Crystal; Space group; Functional; Remark; r2SCAN gap with SOC [eV]
Bi2CI2; P-3m1; ML-r2SCAN + SOC; -; 0.27
monoclinic AuGeTe₃Y; P2₁/m, monoclinic; ML-r2SCAN + SOC; -; 0.51
ThO2; P42/nmc; ML-r2SCAN + SOC; -; 4.89
orthorhombic Al₂S₅Sn₂; Pna2₁, orthorhombic; ML-r2SCAN + SOC; -; 2.01
triclinic O₁₆P₄PdY₃; P1, triclinic; ML-r2SCAN + SOC; -; 1.07
monoclinic AlBr₃; P2₁/c, monoclinic; ML-r2SCAN + SOC; -; 4.66
tetragonal Ba₂IrO₅; I4mm, tetragonal; ML-r2SCAN + SOC; -; 0.57
monoclinic C₄H₄BrCsN₂O₃; P2₁/c, monoclinic; ML-r2SCAN + SOC; -; 3.52
KSrRhF6; C2/m; ML-r2SCAN + SOC; -; 2.28
orthorhombic H₄NaRb₂Tl; Fddd, orthorhombic; ML-r2SCAN + SOC; -; 2.19
Be₂GeHo₂O₇ melilite; -; ML-r2SCAN + SOC; 4f levels left out; 5.22
orthorhombic AsLa₃S₆; Cmc2₁, orthorhombic; ML-r2SCAN + SOC; -; 2.13